Surrogate-model predictions

| Formula | Theory | Remark | Result |
|---|---|---|---|
| Pmmn TaNi$_{3}$(010)/P4/nmm NaMgAs(001) interface | ML-predicted r2SCAN+rVV10 | this method failed a lab check: work of separation | work of separation per unit area 1.95 J/m^2 |
| AgMg(110)/Ti-terminated TiB$_{2}$(0001) interface | ML-predicted r2SCAN+rVV10 | this method has passed no lab check, and failed one on pairs that react | interface separation energy 3.2 J/m^2 |
| Fm-3m LaH2(111) on Pm-3m TbHg(110) | ML-predicted r2SCAN+rVV10 | - | work of separation per unit area 1.64 J/m^2 |
| I4$_{1}$/amd WB(001)/Fd-3m ScNi$_{2}$(100) interface | ML-predicted r2SCAN+rVV10 | - | work of separation per unit area 4.48 J/m^2 |
| Fd-3m CoCr2O4(110) on Pnma LaYO3(001) | ML-predicted r2SCAN+rVV10 | - | work of separation per unit area 2.58 J/m^2 |
| Pm-3n Mo$_{3}$Si(100)/Pnnm OsP$_{2}$(010) interface | ML-predicted r2SCAN+rVV10 | this method failed a lab check: work of separation | work of separation per unit area 3.73 J/m^2 |
| Fd-3m LiZn(100)/P6$_{3}$/mmc K$_{3}$Bi(0001) interface | ML-predicted r2SCAN+rVV10 | this method failed a lab check: work of separation | work of separation per unit area 0.55 J/m^2 |
| Pm-3n Nb3Au(100) on I41md NbAs(001) | ML-predicted r2SCAN+rVV10 | - | work of separation per unit area 4.23 J/m^2 |
| P6/mmm LaCu$_{2}$(10-10)/P-4m2 InGaAs$_{2}$(100) [zincblende (110)] interface | ML-predicted r2SCAN+rVV10 | this method failed a lab check: work of separation | work of separation per unit area 2.02 J/m^2 |
| P4$_{2}$/mnm IrO$_{2}$(110)/Pmmn Ag$_{3}$Sn(100) interface | ML-predicted r2SCAN+rVV10 | - | work of separation per unit area 1.85 J/m^2 |
| P21/c ZrO2(110) on P42/mnm FeF2(101) | ML-predicted r2SCAN+rVV10 | - | work of separation per unit area 1.31 J/m^2 |
| Cmcm CaAg(111) on R-3m CuRhO2(10-11) | ML-predicted r2SCAN+rVV10 | this method failed a lab check: work of separation | work of separation per unit area 3.13 J/m^2 |
| I4/mmm BaO$_{2}$(001)/P4$_{2}$/ncm AuI(001) interface | ML-predicted r2SCAN+rVV10 | - | work of separation per unit area 0.28 J/m^2 |
| P-6m2 WN(10-10) on C2/c Nb2O5(100) | ML-predicted r2SCAN+rVV10 | this method failed a lab check: work of separation | work of separation per unit area 1.04 J/m^2 |
| F-43m SiGe(110)/R-3c Ga$_{2}$O$_{3}$(01-12) interface | ML-predicted r2SCAN+rVV10 | - | work of separation per unit area 1.72 J/m^2 |
| Fm-3m Al(111)/P4/nmm AgLaOS(001) interface | ML-predicted r2SCAN+rVV10 | this method failed a lab check: work of separation | work of separation per unit area 1.63 J/m^2 |